Neural-network predictions (not simulated directly):

We ran ML-r2SCAN on hexagonal Al3Ca4Ge6Pd7Zr3 in #189 and found that its interband ε2 (0.75 eV) is 32.

When trigonal Al4CN3V8 in #164 is calculated with ML-r2SCAN, the permittivity at 633 nm (ε1) is 6.